Values estimated by a neural network for real and hypothetical materials.

When calcium cobalt ruthenium arsenide (CaCoRuAs2) (space group I-4m2) is calculated with ML-DFT-r2SCAN, the elastic constant (C13) is 51 GPa.